GaAs(110) with a HfSn overlayer by ML-r2SCAN => energy per unit interface area 0.27 J/m2
InGaAs2(001) with a BaSi6 overlayer by ML-r2SCAN => energy per unit interface area -0.72 J/m2
Ge(100) with a Fe5Si3 overlayer by ML-r2SCAN => energy per unit interface area 1.85 J/m2
F-terminated diamond(110) with a Nb5Sb4 overlayer by ML-r2SCAN => energy per unit interface area -3.60 J/m2
GaN(0001) with a ScNiSi overlayer by ML-r2SCAN => energy per unit interface area 0.53 J/m2
PtCoO2 on AlSb(110) by ML-r2SCAN => energy per unit interface area -3.88 J/m2
ZnTe(001) with a NbAu2 overlayer by ML-r2SCAN => energy per unit interface area 1.11 J/m2
ZrNi2Si2 on ZnSe(001) by ML-r2SCAN => energy per unit interface area 0.82 J/m2
AlGaAs2(001) with a NiSi overlayer by ML-r2SCAN => energy per unit interface area 1.40 J/m2
BaSi on β-Ga2O3(001) by ML-r2SCAN => energy per unit interface area -2.28 J/m2
Ir on Cd2SeTe(110) by ML-r2SCAN => energy per unit interface area 1.54 J/m2
β-Ga2O3(-201) with a Pt2Sn3 overlayer by ML-r2SCAN => energy per unit interface area 1.23 J/m2
YPb2 on AlN(0001) by ML-r2SCAN => energy per unit interface area 1.30 J/m2
VRh on BeTe(110) by ML-r2SCAN => energy per unit interface area 0.78 J/m2
AlGaN2(000-1) with a Rh2Sn overlayer by ML-r2SCAN => energy per unit interface area 2.05 J/m2
LaSi2 on GaN(0001) by ML-r2SCAN => energy per unit interface area 0.67 J/m2
H-terminated diamond(111) with a Zr3Cu4Si2 overlayer by ML-r2SCAN => energy per unit interface area 0.79 J/m2
Pt3Zn on diamond(110) by ML-r2SCAN => energy per unit interface area 4.28 J/m2
Ga2AsP(001) with a TaNi2 overlayer by ML-r2SCAN => energy per unit interface area 0.93 J/m2
CdSe(10-10) with a Bi overlayer by ML-r2SCAN => energy per unit interface area 0.47 J/m2
TiSi on InGaAs2(001) by ML-r2SCAN => energy per unit interface area 0.73 J/m2
diamond(100) with a V2AlC overlayer by ML-r2SCAN => energy per unit interface area 2.67 J/m2
Sc on AlP(001) by ML-r2SCAN => energy per unit interface area -1.75 J/m2
AlGaAs2(110) with a Ta3Sn overlayer by ML-r2SCAN => energy per unit interface area 0.93 J/m2
InP(110) with an AuIn2 overlayer by ML-r2SCAN => energy per unit interface area 0.74 J/m2
ZnTe(001) with an YRh overlayer by ML-r2SCAN => energy per unit interface area -0.25 J/m2
InGaAs2(110) with an InBi overlayer by ML-r2SCAN => energy per unit interface area 0.44 J/m2
GaN(0001) with a ZrSi overlayer by ML-r2SCAN => energy per unit interface area 0.70 J/m2
FeGe on InAlAs2(001) by ML-r2SCAN => energy per unit interface area 1.51 J/m2
Mg2Cu on ZnSe(110) by ML-r2SCAN => energy per unit interface area -0.35 J/m2
GaN(000-1) with a TaSi2 overlayer by ML-r2SCAN => energy per unit interface area 1.77 J/m2
InAlAs2(001) with a LaZn overlayer by ML-r2SCAN => energy per unit interface area -1.70 J/m2